Estimates for ideal, clean interfaces

crystal	theory	remark	result
cubic TiCoSb(110)/orthorhombic CaSc₂O₄(001) interface	estimated r2SCAN+rVV10	-	work of separation per unit area 1.27 J m⁻²
hexagonal LaCu₂(0001)/rhombohedral SnSb₂Te₄(0001) interface	estimated r2SCAN+rVV10	this method failed a lab check: work of separation	work of separation per unit area 1.75 J m⁻²
tetragonal Sr₂Nb₅O₉(001)/tetragonal NbAs(001) interface	estimated r2SCAN+rVV10	-	work of separation per unit area 2.47 J m⁻²
Zr-ended CaZrO₃(010) (orthorhombic perovskite type)/V(110) interface	estimated r2SCAN+rVV10	this method failed a lab check: a work of adhesion's change between two substrates	interface separation energy 2.24 J m⁻²
cubic Nb₃Sn(110)/hexagonal Hf₅Si₃(101̄0) interface	estimated r2SCAN+rVV10	-	work of separation per unit area 5.27 J m⁻²
L12 CuAu₃(100)/orthorhombic NiSi(001) interface	estimated r2SCAN+rVV10	-	work of separation per unit area 2.91 J m⁻²
P213 RhSi(100) on Fm-3m Ni(111)	estimated r2SCAN+rVV10	-	work of separation per unit area 3.65 J m⁻²
tetragonal TaAs(101)/cubic LaPd₃(111) interface	estimated r2SCAN+rVV10	-	work of separation per unit area 2.32 J m⁻²
R-3m Ba3As2O8(01-12) on P-4m2 AlInP2(100) [zincblende (110)]	estimated r2SCAN+rVV10	-	work of separation per unit area 1.37 J m⁻²
tetragonal InGaP₂(100) [zincblende (110)]/spinel ZnAl₂S₄(110) interface	estimated r2SCAN+rVV10	-	work of separation per unit area 0.65 J m⁻²
marcasite-type CuSe₂(010)/orthorhombic RuSb₂(110) interface	estimated r2SCAN+rVV10	this method failed a lab check: work of separation	work of separation per unit area 0.95 J m⁻²
WC-type ZrTe(101̄0)/rhombohedral YOF(0001) interface	estimated r2SCAN+rVV10	this method failed a lab check: work of separation	work of separation per unit area 0.26 J m⁻²
Cu(111) on La-ended La2SiO5(010) (X1 oxyorthosilicate structure)	estimated r2SCAN+rVV10	this method failed a lab check: a work of adhesion's change between two substrates	interface separation energy 0.95 J m⁻²
P63/mmc Zr2InN(0001) on R-3m B13C2(0001)	estimated r2SCAN+rVV10	-	work of separation per unit area 5.16 J m⁻²
fcc Ag(111)/half-Heusler LiZnN(110) interface	estimated r2SCAN+rVV10	this method failed a lab check: work of separation	work of separation per unit area 1.26 J m⁻²
P4/mmm Ba2Nb5O9(001) on Cmcm DyCl3(001)	estimated r2SCAN+rVV10	this method failed a lab check: work of separation	work of separation per unit area 0.94 J m⁻²
Si-ended V₃Si(111) (A15 type)/Rh(001) interface	estimated r2SCAN+rVV10	this method has passed no lab check, and failed one on pairs that react	interface separation energy 5.69 J m⁻²
cubic Ir(111)/C49 ZrSi₂(021) interface	estimated r2SCAN+rVV10	-	work of separation per unit area 4.89 J m⁻²
rhombohedral LaCuO₃(011̄2)/fcc Ni(110) interface	estimated r2SCAN+rVV10	-	work of separation per unit area 3.55 J m⁻²
body-centered tetragonal In(110)/cubic YZn(111) interface	estimated r2SCAN+rVV10	-	work of separation per unit area 2.15 J m⁻²
orthorhombic Y₃TaO₇(010)/tetragonal SrWO₄(001) interface	estimated r2SCAN+rVV10	-	work of separation per unit area 1.29 J m⁻²
orthorhombic PtSi(101)/zircon-type HfSiO₄(101) interface	estimated r2SCAN+rVV10	this method failed a lab check: work of separation	work of separation per unit area 1.14 J m⁻²
hexagonal Cr₂AlC(0001)/trigonal AlPO₄(0001) interface	estimated r2SCAN+rVV10	this method failed a lab check: work of separation	work of separation per unit area 1.89 J m⁻²
F-43m SiC(100) on Pnnm OsP2(101)	estimated r2SCAN+rVV10	-	work of separation per unit area 3.95 J m⁻²
trigonal Ti₆O(101̄0)/orthorhombic CrB(021) interface	estimated r2SCAN+rVV10	-	work of separation per unit area 6.27 J m⁻²
L12 HfIr₃(110)/tetragonal Ir₃Si(110) interface	estimated r2SCAN+rVV10	-	work of separation per unit area 5.31 J m⁻²
orthorhombic CaZrO₃(001)/GaSe(0001) (P6₃/mmc) interface	estimated r2SCAN+rVV10	-	work of separation per unit area 0.33 J m⁻²
tetragonal ZnF₂(101)/trigonal MgO₂H₂(0001) interface	estimated r2SCAN+rVV10	-	work of separation per unit area 0.44 J m⁻²
fluorite-type PtIn₂(111)/hexagonal BN(0001) interface	estimated r2SCAN+rVV10	this method failed a lab check: work of separation	work of separation per unit area 0.35 J m⁻²
I41/a SrAu2O4(112) on P-421m BaS3(100)	estimated r2SCAN+rVV10	-	work of separation per unit area 1.32 J m⁻²
cubic YMg(110)/hexagonal LaCu₂(101̄1) interface	estimated r2SCAN+rVV10	-	work of separation per unit area 2.1 J m⁻²
ZrO2-ended BaZrO₃(001) (cubic perovskite type)/Ca(111) interface	estimated r2SCAN+rVV10	this method failed a lab check: a work of adhesion's change between two substrates	interface separation energy 1.23 J m⁻²